Estimated by a model fitted to DFT

## Ge, germanium-vacancy-assisted migration of germanium-site gallium, singly negative
ML-r²SCAN results
migration barrier: 0.83 eV

## orthorhombic NiSi (Pnma, no. 62), nickel-vacancy-assisted migration of nickel-site hydrogen
ML-predicted r²SCAN results
migration barrier: 1.62 eV

## ordered ferroelectric ZrHfO4 (Pc, no. 7), interstitial strontium diffusion, doubly positive
ML-r²SCAN results
migration barrier: 2 eV

## fluorite-type NiSi2 (Fm-3m, no. 225), nickel-vacancy-assisted migration of nickel-site boron
estimated r²SCAN results
migration barrier: 2.55 eV

## GeO2 (P42/mnm), Fe migration by the interstitial mechanism, rutile, charge +1
ML-HSE06 results
migration barrier: 0.32 eV

## AlAs, aluminum-vacancy-assisted migration of aluminum-site strontium, net charge -4
ML-predicted r²SCAN results
migration barrier: 2.39 eV

## ZnTe, zinc-vacancy-assisted migration of zinc-site manganese, doubly negative
estimated r²SCAN results
migration barrier: 1.32 eV

## monoclinic HfO2 (P21/c, no. 14), interstitial bismuth diffusion, singly positive
ML-r²SCAN results
migration barrier: 2.16 eV

## MgO, oxygen-vacancy-assisted migration of oxygen-site chlorine, singly positive
ML-r²SCAN results
migration barrier: 4.61 eV

## LiTaO3 (R3c), Fe migration by the interstitial mechanism, rhombohedral, charge +2
ML-estimated HSE06 results
migration barrier: 1.65 eV

## tetragonal SnO (P4/nmm, no. 129), interstitial indium diffusion, triply positive
ML-estimated r²SCAN results
migration barrier: 0.8 eV

## rutile TiO2 (P42/mnm, no. 136), interstitial iron diffusion, doubly positive
ML-estimated r²SCAN results
migration barrier: 1.45 eV

## 4H-SiC (P63mc, no. 186), silicon-vacancy-assisted migration of silicon-site nitrogen, doubly positive
surrogate HSE06 results
migration barrier: 6.79 eV

## rhombohedral YOF (R-3m, no. 166), interstitial hafnium diffusion, net charge +4
ML-r²SCAN results
migration barrier: 2.43 eV

## GaSb, interstitial tantalum diffusion, singly positive
surrogate r²SCAN results
migration barrier: 1.2 eV

## LaAlO3 (R-3c), As migration by the interstitial mechanism, rhombohedral, charge +3
ML-HSE06 results
migration barrier: 1.77 eV

## zinc-blende ZnS (F-43m, no. 216), interstitial tin diffusion, doubly positive
ML-predicted r²SCAN results
migration barrier: 1.02 eV

## GaP (F-43m), Br migration by the interstitial mechanism, zinc-blende, charge -1
ML-HSE06 results
migration barrier: 0.95 eV

## ordered crystalline ZnGaInO4 (P2/m, no. 10), interstitial barium diffusion, doubly positive
ML-r²SCAN results
migration barrier: 1.4 eV

## YF3 (Pnma), I migration by the interstitial mechanism, orthorhombic, charge +1
ML-r²SCAN results
migration barrier: 0.91 eV

## Nb (Im-3m), Mg migration by the vacancy mechanism, bcc, on Nb's site, paired with a vacancy of Nb
ML-predicted r²SCAN results
migration barrier: 0.92 eV

## hexagonal La2O3 (P-3m1, no. 164), oxygen-vacancy-assisted migration of oxygen-site arsenic, singly positive
ML-estimated HSE06 results
migration barrier: 1.89 eV